These calculated values have been blurred a little, so none is exact.

According to approximate DFT-r2SCAN, the change in ΔE$_v$ and ΔE$_c$ (Si$_{0.75}$Ge$_{0.25}$ − Si) for a substitutional C impurity (Ge or Si site) at the Si$_{0.75}$Ge$_{0.25}$-on-Si(001) interface (sheet concentration of 1.69×10¹⁴ atoms/cm²) (remark: the alloy is an ordered stand-in) equals about 0.02 eV.
For the change in the band offsets of InAs relative to GaSb for Cl as an interstitial at the interface of InAs on GaSb(001) (1.33×10¹⁴ per cm²), the approximate DFT-r2SCAN value is about 0.2 eV.
Here the change in ΔE$_v$ and ΔE$_c$ (Si$_{0.5}$Ge$_{0.5}$ − Si) for a substitutional Pb impurity (Ge or Si site) at the Si$_{0.5}$Ge$_{0.5}$-on-Si(111) interface (sheet concentration of 0.65×10¹⁴ atoms/cm²) (remark: the alloy is an ordered stand-in) is given by approximate DFT-r2SCAN as about 0.0 eV.
With approximate DFT-r2SCAN, the band offset shift (Ge − Si) for Sn replacing Ge or Si at the interface between Ge and the Si(001) substrate (sheet concentration of 0.84×10¹⁴ atoms/cm²) is about 0.0 eV.
The change in the band offsets of InAs relative to GaSb that approximate DFT-r2SCAN assigns to Sc in place of Ga at the interface of InAs on GaSb(001) (1.33×10¹⁴ per cm²) is about -0.02 eV.
Note on a substitutional Sn impurity (Ge or Si site) at the Si$_{0.5}$Ge$_{0.5}$-on-Si(110) interface (sheet concentration of 1.19×10¹⁴ atoms/cm²) (remark: the alloy is an ordered stand-in): change in ΔE$_v$ and ΔE$_c$ (Si$_{0.5}$Ge$_{0.5}$ − Si) with approximate DFT-HSE06 is about -0.01 eV.
We consider Al substituting for Ga or In at the In$_{0.25}$Ga$_{0.75}$N/GaN(0001) interface (sheet concentration of 2.85×10¹⁴ atoms/cm²), for which the approximate DFT-HSE06 change in the band offsets of In$_{0.25}$Ga$_{0.75}$N relative to GaN is 0.05 eV.
For reference, the approximate DFT-r2SCAN change in the band offsets of Al$_{0.25}$Ga$_{0.75}$N relative to GaN for Cl as an interstitial at the interface of Al0.25Ga0.75N on GaN(0001) (2.85×10¹⁴ per cm²) (remark: a nearly equal site gives another shift) is about 1.1 eV.
This section concerns Al substituting for Ga or In at the In$_{0.5}$Ga$_{0.5}$As/InP(001) interface (sheet concentration of 1.43×10¹⁴ atoms/cm²), whose change in the band offsets of In$_{0.5}$Ga$_{0.5}$As relative to InP in approximate DFT-HSE06 is about 0.02 eV.
The approximate DFT-HSE06 functional places the change in the band-edge discontinuities (silicon minus Si$_{0.75}$Ge$_{0.25}$) for the Si-on-Si$_{0.75}$Ge$_{0.25}$(001) heterojunction with C incorporated on an interfacial Ge or Si lattice site (sheet concentration of 1.66×10¹⁴ atoms/cm²) (remark: the alloy is an ordered stand-in) at about 0.0 eV.
For the change in ΔE$_v$ and ΔE$_c$ (GaAs − Ge) of O (interstitial) at the boundary between the GaAs layer and the underlying Ge(001) (sheet concentration of 0.78×10¹⁴ atoms/cm²) (remark: a nearly equal site gives another shift), approximate DFT-r2SCAN yields 0.0 eV.
Next is Sb incorporated on the As sublattice at the Al$_{0.5}$Ga$_{0.5}$As-on-GaAs(001) interface (sheet concentration of 1.56×10¹⁴ atoms/cm²), where approximate DFT-HSE06 puts the change in the band offsets of Al$_{0.5}$Ga$_{0.5}$As relative to GaAs at about 0.0 eV.
The short answer is that the approximate DFT-HSE06 change in the band offsets of In$_{0.5}$Al$_{0.5}$As relative to InP for N substituting for As or P at the In$_{0.5}$Al$_{0.5}$As/InP(001) interface (sheet concentration of 1.43×10¹⁴ atoms/cm²) is about -0.02 eV.
The change in the band offsets of In$_{0.5}$Al$_{0.5}$P relative to In$_{0.5}$Ga$_{0.5}$P obtained with approximate DFT-HSE06 for Bi in place of P at the interface of In0.5Al0.5P on In0.5Ga0.5P(001) (1.55×10¹⁴ per cm²) is 0.0 eV.
The entry for C in place of Ge or Si at the interface of Si0.5Ge0.5 on Si(110) (0.6×10¹⁴ per cm²) (remark: the alloy is an ordered stand-in) records the approximate DFT-r2SCAN change in ΔE$_v$ and ΔE$_c$ (Si$_{0.5}$Ge$_{0.5}$ − Si) as about 0.0 eV.
